Crystal & Space group & Method & Remark & Result \\
\hline
amorphous Mo74Zn21Ta5 oxide & - & ML-r2SCAN with HSE06's shift & a learned potential made the glass; this method failed a lab check & estimated Tauc-plot optical bandgap 4.04 eV \\
amorphous Ba49Hf39Ti12 oxide & - & ML-r2SCAN with HSE06's shift & a learned potential made the glass; this method failed a lab check & estimated Tauc-plot optical bandgap 4.86 eV \\
51.8MgO–46.7SiO$_{2}$–1.5Y$_{2}$O$_{3}$ glass (mol%) & - & ML-r2SCAN with HSE06's shift & a learned potential made the glass; this method failed a lab check & estimated Tauc-plot optical bandgap 5.88 eV \\
amorphous Hf60Zr31Ba9 oxide & - & ML-r2SCAN+rVV10 & a learned potential made the glass & density (d) 7.74 g/cm^3 \\
orthorhombic Sr$_{3}$Ca$_{2}$La$_{20}$Al$_{2}$Cu$_{3}$ & Pnma, orthorhombic & ML-r2SCAN meta-GGA & - & ΔE$_{f}$ -0.05 eV per atom \\
tetragonal FeCo$_{2}$Be & P4mm, tetragonal & ML-r2SCAN meta-GGA & - & shear modulus G 115 GPa \\
TaC(100) contact to 1L-MoSi$_{2}$N$_{4}$ & - & ML-r2SCAN+rVV10 with HSE06 band edges & this method failed a lab check & Schottky barrier Φ$_{n}$ 0.01 eV \\
BaPt2 & P6/mmm & ML-r2SCAN meta-GGA & - & ΔE$_{f}$ -0.80 eV per atom \\